Surrogate-model predictions (not first-principles results)

[an ML model of the study of adsorption in HSE06+D4 (starting from r²SCAN's structures)] Cr3Co3B4 in Amm2, (010) surface: S* adsorption energy ΔE_ads (hybrid DFT, HSE06+D4) = -2.88 eV
[ML-r²SCAN] CaRuSi2 in Cmcm, neutral Ca vacancy, Ca-rich: E_f = 3.25 eV